{"formula": "Bi₅As₂O₁₂", "sg": "C2/m", "xc": "ML-r2SCAN meta-GGA", "width of the energy range where the principal components of Re ε differ in sign [eV]": 0.423}
{"formula": "CuPd₂Sb", "sg": "P2/m", "xc": "ML-r2SCAN meta-GGA", "width of the energy range where the principal components of Re ε differ in sign [eV]": 0.000}
{"formula": "ZrCu₄In", "sg": "Cmcm", "xc": "ML-r2SCAN meta-GGA", "width of the energy range where the principal components of Re ε differ in sign [eV]": 0.000}
{"formula": "RuIr₅Zn₄", "sg": "P4/mmm", "xc": "ML-r2SCAN meta-GGA", "width of the energy range where the principal components of Re ε differ in sign [eV]": 0.000}
{"formula": "V₂Te₃Se₄", "sg": "P6̄", "xc": "ML-r²SCAN+rVV10", "width of the energy range where the principal components of Re ε differ in sign [eV]": 0.109}
{"formula": "Ba₂Si₄Pd₃Pt₃", "sg": "P6₃/mmc", "xc": "ML-r2SCAN meta-GGA", "width of the energy range where the principal components of Re ε differ in sign [eV]": 0.003}
{"formula": "Y₅In₃CuAg₆Rh", "sg": "Cmm2", "xc": "ML-r2SCAN meta-GGA", "width of the energy range where the principal components of Re ε differ in sign [eV]": 0.000}
{"formula": "U5Pb3I", "sg": "P63/mcm", "xc": "ML-r2SCAN meta-GGA", "width of the energy range where the principal components of Re ε differ in sign [eV]": 0.000}
{"formula": "YPd₃Co₂", "sg": "P6/mmm", "xc": "ML-r2SCAN meta-GGA", "width of the energy range where the principal components of Re ε differ in sign [eV]": 0.000}
{"formula": "LaRhGa₂In₄", "sg": "P4/mmm", "xc": "ML-r2SCAN meta-GGA", "width of the energy range where the principal components of Re ε differ in sign [eV]": 0.000}
{"formula": "TbV₇Cr₇B₁₂Ir₇", "sg": "P6̄2m", "xc": "ML-r2SCAN meta-GGA", "width of the energy range where the principal components of Re ε differ in sign [eV]": 0.000}
{"formula": "LaV₃Fe₃Ag₃Sn₇", "sg": "Pmmn", "xc": "ML-r2SCAN meta-GGA", "width of the energy range where the principal components of Re ε differ in sign [eV]": 0.000}
{"formula": "Sr₃B₂AsPd₃", "sg": "Pmmn", "xc": "ML-r2SCAN meta-GGA", "width of the energy range where the principal components of Re ε differ in sign [eV]": 0.199}
{"formula": "Ag₄Au₅Sc", "sg": "P4/mmm", "xc": "ML-r2SCAN meta-GGA", "width of the energy range where the principal components of Re ε differ in sign [eV]": 0.000}
{"formula": "Rh2Au", "sg": "Pnma", "xc": "ML-r2SCAN meta-GGA", "width of the energy range where the principal components of Re ε differ in sign [eV]": 0.000}
{"formula": "Ba₃Rh₂Au", "sg": "Cmmm", "xc": "ML-r2SCAN meta-GGA", "width of the energy range where the principal components of Re ε differ in sign [eV]": 0.000}